According to ML-DFT-r2SCAN, Sr-doped Ag at 400 K has a GB segregation free energy of -0.99 eV.

According to ML-r2SCAN+rVV10, Fe(110) bonded to spinel-structured MgAl$_{2}$O$_{4}$(001) (remark: this method failed a lab check) has an interface separation energy of 1.00 J m-2.

According to ML-r2SCAN+rVV10, the (011) NaBi$_{3}$O$_{8}$ surface (space group Cmmm) has a WF of 6.30 eV.

According to ML-DFT-r2SCAN, a dilute W solute in Sn (space group I4$_{1}$/amd) has a solution energy E$_{sol}$ (elemental solute reference) of 3.08 eV.

At the ML-DFT-r2SCAN level, a neutral O vacancy in NaSmW$_{2}$O$_{8}$ (space group C2/c) (O-rich limit) shows a formation enthalpy of 5.34 eV.

At the ML-r2SCAN with HSE06 band edges level, a S-on-Cd antisite defect in ordered Cd$_{0.5}$Mg$_{0.5}$S (space group Pna2$_{1}$) (remark: further charges may be stable) shows a transition level ε(+1/0) measured from the VBM of 0.98 eV.

At the ML-DFT-HSE06 level, Se-site N in CsRbGeSe$_{3}$ (space group Cmce) (remark: further charges may be stable) shows a transition level ε(0/-1) measured from the VBM of 1.16 eV.

At the ML-r2SCAN+rVV10 with HSE06 band edges level, Sb$_{2}$S$_{3}$(100) deposited on ZnTe(110) shows a VBO (Sb$_{2}$S$_{3}$ − ZnTe) of -0.97 eV.

At the ML-r2SCAN+rVV10 level, SrUSn$_{3}$Te$_{2}$Cl$_{10}$ (space group C2/m) shows an electron band mass of 15.5 m₀.

At the ML-r2SCAN+rVV10 level, LaYBe$_{3}$Sn$_{3}$S$_{11}$ (space group P2$_{1}$2$_{1}$2$_{1}$) shows a hole effective mass m$_{h}$* of 2.28 m₀.

According to ML-r2SCAN+rVV10 with HSE06 band edges, S on Sn's site in Hg3SnS4 (space group Pmn21) (in the growth that favours it most) (remark: further charges may be stable) has a defect formation energy E^f for a mid-gap Fermi level of 1.41 eV.

At the ML-r2SCAN with HSE06 band edges level, O on F's site in La3Cr4O16F (space group P-1) (remark: further charges may be stable) shows a transition level ε(+1/0) measured from the VBM of 1.35 eV.

According to ML-DFT-r2SCAN, a dilute Zn solute in Au (space group Fm-3m) has a solution energy E$_{sol}$ (elemental solute reference) of -0.53 eV.

According to ML-r2SCAN and r2SCAN+rVV10, (NO$_{2}$)AlF$_{4}$ (space group P2$_{1}$/c) has a high-frequency dielectric constant of 2.13.

According to ML-DFT-r2SCAN, the (120) Co$_{4}$Rh surface (space group I4/m) has a WF of 4.47 eV.

At the ML-r2SCAN+rVV10 level, amorphous Si53Al35Zr12 oxide (remark: a learned potential made the glass) shows an E$_{form}$ of -3.09 eV/atom.

According to ML-r2SCAN+rVV10, a neutral Al vacancy in Cs$_{3}$AgAl$_{4}$ (space group Pmmn) (Al-rich limit) has a formation enthalpy of 1.28 eV.

According to ML-DFT-r2SCAN, SrCa3Br8 (space group Pm-3m) has a rigidity modulus of 12.6 GPa.

At the ML-r2SCAN+rVV10 level, Si–C–N–H glass (8 at.% Si, 64 at.% C, 4 at.% N and 24 at.% H, mass density 2.643 g cm⁻³) (remark: a learned potential made the glass) shows an E$_{form}$ of 0.30 eV/atom.

According to ML-DFT-r2SCAN, Mn-doped Ni at 700 K has a GB segregation free energy of -0.21 eV.

According to ML-DFT-r2SCAN, Ba$_{3}$SrSi$_{4}$O$_{12}$ (space group Cmcm) (remark: without LO-TO splitting) has a maximum zone-center phonon frequency (no LO-TO splitting) of 1098 cm^-1.

According to ML-r2SCAN+rVV10, K$_{2}$UNp$_{2}$Se$_{6}$ (space group C2/m) has a hole effective mass m$_{h}$* of 3.8 m₀.

According to ML-DFT-r2SCAN, non-crystalline Fe$_{65}$P$_{20}$W$_{15}$ (remark: a learned potential made the glass) has a density (d) of 9.40 g/cm3.

According to ML-r2SCAN+U, Ra$_{4}$MnZnP$_{2}$O$_{12}$ (space group P-42m) has a hole effective mass m$_{h}$* of 4.7 m₀.